Estimates from a network trained on simulations for possibly hypothetical materials.

Fr3(TeO3)At (P3), At migration by the interstitial mechanism, charge: 3, path: the easiest | ML-r²SCAN on a learned potential's paths | migration energy 0.30 eV